Values estimated by a neural network for materials that may not exist.

When NbN/Si (111), with Al segregated at the interface is calculated with ML-r²SCAN with HSE06 band edges (remark: this method failed a lab check), the barrier height Φ_Bn is 0.6 eV.
We ran ML-r2SCAN meta-GGA on a neutral O vacancy in Ba2Si2Ge2Se5O5 [Cmce] (O-rich) and found that its formation energy E_f is 4.1 eV.
We ran ML-r2SCAN meta-GGA on a largely disordered Pt3Sr/amorphous ZrO2 stack, with 2 O/nm² at the interface (remark: a learned potential made the glass) and found that its work of separation with slabs frozen at the interface geometry is 2.9 J/m².
We ran ML-r²SCAN with hybrid band edges on amorphous Dy0.7B0.3O1.5/4H-SiC (remark: a learned potential made the glass; this method failed a lab check; 4f levels left out) and found that its conduction-band offset (Dy0.7B0.3O1.5 minus 4H-SiC) is 0.7 eV.
We ran ML-r²SCAN with HSE06 band edges on Ni5Ga3/InAlAs2 (001) (remark: this method failed a lab check) and found that its barrier height Φ_Bn is 0.6 eV.
When Au2Bi/GaN (10-10) is calculated with ML-r2SCAN meta-GGA, the interface energy E_int is 1.2 J/m².
We ran ML-r²SCAN+rVV10 on Cd2Si2AsP3 [C2/m] (temperature: 300) and found that its Tr(κ_L)/3 of the isotopically pure material at 300 K (BTE, r2SCAN functional) is 9 W m-1 K-1.
We ran ML-GGA-PBEsol on Bi4 In1 Rb2 Ti3 [R-3m] and found that its estimated bandgap is 0.0 eV.
When a-SiO2/a-HfO2 (oxide layer: 75% Lu + 25% Sc) is calculated with ML-r2SCAN meta-GGA (remark: a learned potential made the glass; this method failed a lab check; the HfO2 is largely crystalline), the V_th shift is -0.22 V.
We ran ML-r²SCAN+rVV10 on C14H20CdN18Ge2 [P-1] and found that its electron band mass is 6 m_e.
When a largely disordered LaRe/amorphous SiO2 stack is calculated with ML-r2SCAN meta-GGA (remark: a learned potential made the glass), the work of separation with slabs frozen at the interface geometry is 3.0 J/m².
When glassy Ge0.49Sr0.29Al0.22O1.6 is calculated with ML-r2SCAN meta-GGA (remark: a learned potential made the glass), the estimated band gap E_g including band-tail states is 3.8 eV.